Estimates for ideal, clean interfaces

With estimated r²SCAN+rVV10, we obtain for tetragonal dicobalt boride (211) on an orthorhombic nickel monosilicide (001) substrate a work of separation W_sep of 3.85 J/m².
Calculations on tetragonal Ta2Ni(211) on a tetragonal V3B2(110) substrate with estimated r²SCAN+rVV10 yield a work of separation W_sep of 6.24 J/m².
With estimated r²SCAN+rVV10, we obtain for tetragonal BST50(100) [perovskite (110)] on a monoclinic gallium oxide (100) substrate a work of separation W_sep of 0.73 J/m².
With estimated r²SCAN+rVV10, we obtain for tetragonal TiAlN2(110) [rock salt (100)] on a tetragonal tungsten monoboride (001) substrate a work of separation W_sep of 2.12 J/m².
Calculations on cubic strontium telluride (100) on a tetragonal bismuth oxyfluoride (001) substrate with estimated r²SCAN+rVV10 yield a work of separation W_sep of 0.56 J/m².
Calculations on fcc platinum(111) on a cubic niobium monoxide (110) substrate with estimated r²SCAN+rVV10 yield a work of separation W_sep of 3.41 J/m².
Calculations on grossite calcium dialuminate (110) on an orthorhombic indium vanadate (011) substrate with estimated r²SCAN+rVV10 yield a work of separation W_sep of 1.5 J/m².
With estimated r²SCAN+rVV10, we obtain for hexagonal ruthenium(10-11) on a monoclinic hafnium triselenide (10-1) substrate (remark: this method failed a lab check: work of separation) a work of separation W_sep of 2.43 J/m².
Calculations on CuAu(101) on Ta-ended TaN(10−12) (tungsten carbide structure) with estimated r²SCAN+rVV10 (remark: this method has passed no lab check, and failed one on pairs that react) yield a work of separation W_sep of 3.58 J/m².
With estimated r²SCAN+rVV10, we obtain for cubic Pd13Te3(100) on a sodalite-type tetracalcium trialuminate (100) substrate (remark: this method failed a lab check: work of separation) a work of separation W_sep of 1.18 J/m².
Calculations on hexagonal zinc(0001) on an orthorhombic silver sulfate (001) substrate with estimated r²SCAN+rVV10 (remark: this method failed a lab check: work of separation) yield a work of separation W_sep of 0.86 J/m².
Calculations on rhombohedral alumina(01-12) on a scheelite-type zirconium germanate (001) substrate with estimated r²SCAN+rVV10 yield a work of separation W_sep of 2.9 J/m².
Calculations on α-ThSiO4(100) on a tetragonal zirconia(101) substrate with estimated r²SCAN+rVV10 yield a work of separation W_sep of 1.8 J/m².
With estimated r²SCAN+rVV10, we obtain for hexagonal tantalum diboride (0001) on a CsCl-type PrCd(111) substrate a work of separation W_sep of 3.24 J/m².
Calculations on tetragonal Sr3Ti2O7(001) on a cubic strontium selenide (100) substrate with estimated r²SCAN+rVV10 yield a work of separation W_sep of 0.49 J/m².
Calculations on fcc palladium(100) on a tetragonal SrGa4(112) substrate with estimated r²SCAN+rVV10 yield a work of separation W_sep of 3.55 J/m².
With estimated r²SCAN+rVV10, we obtain for tetragonal Ti5Te4(100) on a γ-Sr2GeSe4(100) substrate (remark: this method failed a lab check: work of separation) a work of separation W_sep of 0.55 J/m².
With estimated r²SCAN+rVV10, we obtain for hexagonal cadmium sulfide (11-20) on a scheelite-type hafnium germanate (001) substrate a work of separation W_sep of 0.6 J/m².
Calculations on monoclinic tantalum triselenide (001) on a trigonal CaZn2P2(0001) substrate with estimated r²SCAN+rVV10 (remark: this method failed a lab check: work of separation) yield a work of separation W_sep of 0.52 J/m².
With estimated r²SCAN+rVV10, we obtain for rhombohedral antimony telluride (0001) on a hexagonal zinc sulfide (0001)A [4H polytype] substrate a work of separation W_sep of 0.47 J/m².
Calculations on P-6m2 LiPd(0001) on Cmcm ZrSi(001) with estimated r²SCAN+rVV10 yield a work of separation W_sep of 3.39 J/m².
With estimated r²SCAN+rVV10, we obtain for monoclinic tantalum oxynitride (100) on a cubic boron arsenide (110) substrate a work of separation W_sep of 1.85 J/m².
With estimated r²SCAN+rVV10, we obtain for K(110) on SrF2(111) (fluorite structure) (remark: this method failed a lab check: a work of adhesion's change between two substrates) a work of separation W_sep of 0.28 J/m².
With estimated r²SCAN+rVV10, we obtain for Pm-3n Cr3Si(111) on Pm-3m YbIn(111) a work of separation W_sep of 2.94 J/m².
Calculations on orthorhombic Ir3Si4(100) on a rock-salt lithium fluoride (100) substrate with estimated r²SCAN+rVV10 (remark: this method failed a lab check: work of separation) yield a work of separation W_sep of 0.35 J/m².
Calculations on tetragonal CuAu(110) on a tetragonal molybdenum disilicide (110) substrate with estimated r²SCAN+rVV10 yield a work of separation W_sep of 3.05 J/m².
Calculations on rhombohedral indium borate (10-11) on an orthorhombic silver metagermanate (010) substrate with estimated r²SCAN+rVV10 yield a work of separation W_sep of 1.35 J/m².
With estimated r²SCAN+rVV10, we obtain for Pm-3m YPd3(111) on P63/mmc MgMoN2(0001) (remark: this method failed a lab check: work of separation) a work of separation W_sep of 3.16 J/m².
With estimated r²SCAN+rVV10, we obtain for cubic MgAu(100) on a tetragonal titanium aluminide (101) substrate a work of separation W_sep of 2.74 J/m².
Calculations on fcc cobalt(100) on a hexagonal indium(III) selenide (10-10) substrate with estimated r²SCAN+rVV10 (remark: this method failed a lab check: work of separation) yield a work of separation W_sep of 1.94 J/m².
Calculations on orthorhombic FeAl3Si2(100) on a tetragonal yttrium phosphate (110) substrate with estimated r²SCAN+rVV10 (remark: this method failed a lab check: work of separation) yield a work of separation W_sep of 0.91 J/m².
Calculations on tetragonal lanthanum copper oxysulfide (102) on an α-Ge3N4(10-10) substrate with estimated r²SCAN+rVV10 yield a work of separation W_sep of 1.51 J/m².